Estimated by a model fitted to DFT

α-Al₂O₃, B_Al-Cuᵢ pair | ML-HSE | binding energy Eb (positive means attraction) for Fermi level in the middle of the gap 0.94 eV
hexagonal GaN, Al_Ga-Br_N pair | surrogate HSE | binding energy Eb (positive means attraction) for neutral defects 0.13 eV
monoclinic HfO2 (P21/c), W on Hf's site next to interstitial Cr | ML-HSE | binding energy Eb (positive means attraction) for W_Hf⁰ + Crᵢ⁺ -> (W_Hf-Crᵢ)⁺ 0.59 eV
monoclinic ZrO₂ (P2₁/c), B_Zr-Cl_O pair | ML-HSE | binding energy Eb (positive means attraction) for B_Zr⁺ + Cl_O³⁺ -> (B_Zr-Cl_O)⁴⁺ 2.57 eV
quartz (SiO₂) (P3₂21), Br_O-S_O pair | surrogate HSE | binding energy Eb (positive means attraction) for Br_O⁺ + S_O⁺ -> (Br_O-S_O)²⁺ -0.34 eV
4H-SiC (P63mc), Pt on C's site next to interstitial C | surrogate HSE | binding energy Eb (positive means attraction) for Fermi level in the middle of the gap 2.58 eV
2H-AlN, B_Al-N_Al pair | ML-estimated HSE | binding energy Eb (positive means attraction) for neutral defects 0.87 eV
2H-MoS2 (P63/mmc), F on S's site next to Se on S's site | surrogate HSE | binding energy Eb (positive means attraction) for F_S⁺ + Se_S⁰ -> (F_S-Se_S)⁺ 0.03 eV
Si-I, Bi_Si-Cuᵢ pair | ML-predicted HSE | binding energy Eb (positive means attraction) for neutral defects 0.31 eV
zircon-type HfSiO₄, Al_Si-Lu_Si pair | ML-estimated HSE | binding energy Eb (positive means attraction) for Al_Si⁻ + Lu_Si⁻ -> (Al_Si-Lu_Si)²⁻ -0.37 eV
zinc-blende GaAs, Ba_Ga-Zn_Ga pair | ML-predicted HSE | binding energy Eb (positive means attraction) for neutral defects 0.66 eV
ordered Hf₀.₅Zr₀.₅O₂ (Pc), In_Zr-Sc_Zr pair, ordered arrangement of the alloy atoms | ML-HSE | binding energy Eb (positive means attraction) for Fermi level in the middle of the gap -0.13 eV